Rough figures, taken from calculations and perturbed at random.

The approximate DFT-HSE06 prediction for the metastable (-1/-2) thermodynamic transition level below the conduction band edge of the complex formed by Hf on the Al site and Cl on the O site in alpha-alumina (R3̄c) (remark: the host may rearrange around Cl_O–Hf_Al(-2)) is about -0.01 eV.
For reference, the approximate DFT-HSE06 metastable (-1/-2) thermodynamic transition level below the conduction band edge for an oxygen–hafnium divacancy in HfO₂ (hafnium oxide) (Pca2₁) is about 4.56 eV.
Within approximate DFT-HSE06, the metastable (-1/-2) thermodynamic transition level below the conduction band edge for the complex formed by Sn on the Hf site and Nb on the Hf site in monoclinic hafnium oxide (P2₁/c) comes to 1.40 eV.
[approximate DFT-HSE06] The metastable (+1/0) thermodynamic transition level below the conduction band edge for interstitial H in rhombohedral lanthanum aluminate is about 0.35 eV.
Estimated metastable (+1/0) thermodynamic transition level below the conduction band edge for the complex formed by a vacant Se site and Cl on the Se site in zinc-blende ZnSe (F4̄3m) (remark: the host may rearrange around Cl_Se–v_Se(+1); the host may rearrange around Cl_Se–v_Se(0)) (approximate DFT-HSE06): 0.3 eV.
Q: What is the approximate DFT-HSE06 metastable (-1/-2) thermodynamic transition level below the conduction band edge for the complex formed by a vacant Be site and B on the Be site in α-beryllium oxide? A: 0.14 eV.
Entry for the complex formed by a vacant O site and C on the O site in beta-gallium oxide: approximate DFT-HSE06 metastable (+1/0) thermodynamic transition level below the conduction band edge = about 1.80 eV.
Evaluating the metastable (+1/0) thermodynamic transition level below the conduction band edge for the complex formed by Sn on the Ga site and F on the O site in beta-gallium oxide (C2/m) with approximate DFT-HSE06 gives 0.6 eV.
Question: For the complex formed by a vacant O site and C on the O site in o-hafnium oxide (Pca2₁), what is the metastable (0/-1) thermodynamic transition level below the conduction band edge in approximate DFT-HSE06? Answer: 1.54 eV.
Checked the approximate DFT-HSE06 metastable (0/-1) thermodynamic transition level below the conduction band edge for the complex formed by N on the O site and Ca on the La site in rhombohedral lanthanum aluminate (R3̄c) (remark: the host may rearrange around Ca_La–N_O(0)) and got about 4.11 eV.
The approximate DFT-HSE06 functional places the metastable (0/-1) thermodynamic transition level below the conduction band edge for the complex formed by a native O interstitial and Sn on the In site in bixbyite indium oxide (Ia3̄) at about 1.4 eV.
Q: What is the approximate DFT-HSE06 metastable (-1/-2) thermodynamic transition level below the conduction band edge for the complex formed by Mg on the Zr site and C on the O site in monoclinic zirconia? A: about 2.0 eV.
We consider the complex formed by interstitial N and interstitial N in monoclinic hafnium oxide (P2₁/c) (remark: N_i–N_i(+6) may not be converged), for which the approximate DFT-HSE06 metastable (+6/+5) thermodynamic transition level below the conduction band edge is 5.31 eV.
Question: For the complex formed by Zn on the Al site and Ge on the Al site in sapphire (alumina), what is the metastable (-1/-2) thermodynamic transition level below the conduction band edge in approximate DFT-HSE06? Answer: about 2.38 eV.
The approximate DFT-HSE06 prediction for the metastable (-1/-2) thermodynamic transition level below the conduction band edge of Zr on Hf's site next to a vacancy of Hf in monoclinic HfO2 (P21/c) (remark: the host may rearrange around Zr_Hf–v_Hf(-1)) is 3.6 eV.
